Approximate values from a learned model

ML-r2SCAN meta-GGA gives Ca2Pt4GaAl3 [P-4m2] an absorptive part of the interband relative permittivity at 5 eV of 5.76.
ML-r2SCAN meta-GGA gives CoMgAs [C2/m] an absorptive part of the interband relative permittivity at 5 eV of 10.5.
ML-r2SCAN meta-GGA gives orthorhombic Pt₇Ni₂Ta₂ScHf [Cmcm, no. 63] an absorptive part of the interband relative permittivity at 5 eV of 11.3.
ML-r2SCAN meta-GGA gives hexagonal Ru₆LaPt₂ [P6/mmm, no. 191] an absorptive part of the interband relative permittivity at 5 eV of 8.7.
ML-r2SCAN meta-GGA predicts that tetragonal AlZn₄Au₃Ca₂ [P4̄m2, no. 115] has an absorptive part of the interband relative permittivity at 5 eV of 5.22.
ML-r2SCAN meta-GGA predicts that tetragonal ordered YAl₀.₅Ga₀.₅ [P4/mmm, no. 123] has an absorptive part of the interband relative permittivity at 5 eV of 4.67.
ML-r2SCAN+rVV10 predicts that monoclinic CuRh₃Te₂ [C2/m, no. 12] has an absorptive part of the interband relative permittivity at 5 eV of 7.44.
ML-r2SCAN meta-GGA predicts that tetragonal Ir₃ZrSr₂Ge₄ [P4̄m2, no. 115] has an absorptive part of the interband relative permittivity at 5 eV of 6.80.
ML-r2SCAN meta-GGA gives CuAuIn2Se4 [I-42m] an absorptive part of the interband relative permittivity at 5 eV of 7.59.
ML-r2SCAN meta-GGA gives CaIn8Cu2Si5Au [I4mm] an absorptive part of the interband relative permittivity at 5 eV of 4.69.
ML-r2SCAN meta-GGA predicts that HgSc6Fe5 [C2/m] has an absorptive part of the interband relative permittivity at 5 eV of 7.30.
ML-r2SCAN meta-GGA gives Hf2Nb [C2/m] an absorptive part of the interband relative permittivity at 5 eV of 10.4.
ML-r2SCAN meta-GGA predicts that hexagonal CuRh₂Hf₃P₃ [P6̄2m, no. 189] has an absorptive part of the interband relative permittivity at 5 eV of 10.4.
ML-r2SCAN meta-GGA gives cubic CrAg₂Si [Im3̄m, no. 229] an absorptive part of the interband relative permittivity at 5 eV of 7.15.
ML-r2SCAN meta-GGA predicts that BaSr3Lu3Mg4 [P4/mmm] has an absorptive part of the interband relative permittivity at 5 eV of 2.82.
ML-r2SCAN meta-GGA gives monoclinic Zr₂Fe₂Sr₂C [C2/m, no. 12] an absorptive part of the interband relative permittivity at 5 eV of 4.95.
ML-r2SCAN meta-GGA gives Zr6TcZn5 [Cm] an absorptive part of the interband relative permittivity at 5 eV of 8.25.
ML-r2SCAN meta-GGA predicts that hexagonal Sc₆Zn₃La₂ [P6̄2m, no. 189] has an absorptive part of the interband relative permittivity at 5 eV of 5.30.
ML-r2SCAN meta-GGA gives monoclinic SnCo₃In₂La₉ [Cm, no. 8] an absorptive part of the interband relative permittivity at 5 eV of 6.32.
ML-r2SCAN meta-GGA predicts that VRh2 [Pnma] has an absorptive part of the interband relative permittivity at 5 eV of 8.9.
ML-r2SCAN meta-GGA predicts that HfCo4In [F-43m] has an absorptive part of the interband relative permittivity at 5 eV of 9.5.
ML-r2SCAN meta-GGA gives orthorhombic Cu₅CoZr₆ [Cmmm, no. 65] an absorptive part of the interband relative permittivity at 5 eV of 9.7.
ML-r2SCAN meta-GGA gives monoclinic ReInCo₂Ga [Cm, no. 8] an absorptive part of the interband relative permittivity at 5 eV of 11.2.
ML-r2SCAN meta-GGA gives Sr8Ag2Bi [C2/m] an absorptive part of the interband relative permittivity at 5 eV of 2.55.